# Properties predicted by machine learning for possibly hypothetical materials

cubic CdTe(100) grown on orthorhombic AlTaO$_{4}$(010) | ML-r²SCAN+rVV10 with HSE06 band edges | hole barrier from the film into the substrate 2.66 eV
monoclinic V$_{2}$O$_{5}$(001) grown on cubic BaSnO$_{3}$(100) | ML-r²SCAN+rVV10 with HSE06 band edges | hole barrier from the film into the substrate -1.79 eV